The numbers that follow are not calculations or measurements: all are machine-learned estimates of what the specified method would give. Some random noise has been added.

Q: What is the ML-predicted HSE06 defect-pair binding energy for an extra Hf atom between lattice sites and F at an interstitial site side by side in germanium (remark: all defects neutral)? A: 1.8 eV.
What does ML-predicted HSE06 give for the total binding energy (neutral cluster relative to all its separate neutral parts, positive if bound) of the Zn4V complex in Si (Fd-3m)? 6.9 eV.
Based on ML-predicted HSE06, the total binding energy (neutral cluster relative to all its separate neutral parts, positive if bound) for a vacancy with one Al and one Se on neighbouring lattice sites in Ge (Fd-3m) is estimated at 3.08 eV.
For an interface holding 1.3e15 Al atoms per square centimetre between Cu(111) and Sc-ended aluminium diboride-type ScB2(0001) (remark: this method has passed no lab check, and failed one on pairs that react), the relaxed separation work (lower of the values for leaving the impurity on the film or on the substrate) expected from ML-predicted r2SCAN+rVV10 is 3.06 J/m².
The defect binding energy (pair and separate parts all uncharged, positive means bound) that ML-predicted HSE06 assigns to a pair of adjacent defects in BAs comprising interstitial Ru and the C-on-B substitution is 0.5 eV.
The table lists the ML-predicted HSE06 neutral-pair binding energy (positive when the pair is more stable than its separate neutral parts) for an interstitial Li atom captured by the V_Sn defect in SnO as about 2.4 eV.
Within ML-predicted HSE06, the neutral binding energy (referenced to the two isolated neutral defects, positive if pairing is favoured) for SiGe, ordered as zinc blende (the real alloy is random) containing substitutional Co on the Ge site and substitutional W on the Ge site as nearest neighbours comes to 0.2 eV.
